Estimates from a network trained on simulations for known or invented materials (not first-principles results).

- As₂Cs₂Pd (Cmcm): ML-r2SCAN formation enthalpy -0.66 eV atom⁻¹
- ordered Mg₀.₅Zn₀.₅HgTl₂GeS₄ (P3m1): ML-r2SCAN+rVV10 formation enthalpy -0.54 eV atom⁻¹
- B2OGa2 (Pmn21): ML-HSE06 formation enthalpy -0.63 eV atom⁻¹
- AsKS₂ (R3̄): ML-r2SCAN+rVV10 formation enthalpy -0.74 eV atom⁻¹
- LuBi7Nd8(BO3)16 (R-3): ML-r2SCANh formation enthalpy -2.73 eV atom⁻¹
- F₂SSc₆ (P2₁/c): ML-r2SCAN formation enthalpy -1.64 eV atom⁻¹
- O₇Ru₂W (P1̄): ML-r2SCAN+rVV10 formation enthalpy -1.62 eV atom⁻¹
- Al₅La₅Mo₃Sn₄ (Cmc2₁): ML-r2SCAN formation enthalpy -0.48 eV atom⁻¹
- Ho₅Ni₂Sb (I4/mcm): ML-r2SCAN formation enthalpy -0.59 eV atom⁻¹
- HfTaNb12Ir2 (R-3): ML-r2SCAN formation enthalpy -0.25 eV atom⁻¹
- Ag₅H₁₄In₇La₈Ru₇ (P6₃/mmc): ML-r2SCAN formation enthalpy -0.48 eV atom⁻¹
- Mn₂SiTh₃ (P4/mmm): ML-r2SCAN formation enthalpy -0.18 eV atom⁻¹